Estimates from a network trained on simulations for materials that may not exist (not simulated directly):

Crystal  Space group  Theory  Remark  Result
orthorhombic Zn16Te3S13  Pmn21  ML-r2SCANh  without LO-TO splitting  highest optical phonon frequency at Γ 348 cm-1
monoclinic Zr3N2  C2/m  ML-r2SCAN meta-GGA  -  electron-phonon resistivity at 300 K 51 μΩ-cm